These calculated values have been blurred a little, so none is exact

Formula, Symmetry, Case, Method, Result
diamond cubic Si, Fd-3m, Ge_Si-Pt_Si pair, approximate HSE06, energy of the +1/0 transition above the valence band top 0.73 eV
θ-Al2O3, -, vacancy of Al next to interstitial H, approximate HSE06, transition level above valence band (-1/-2) 1.82 eV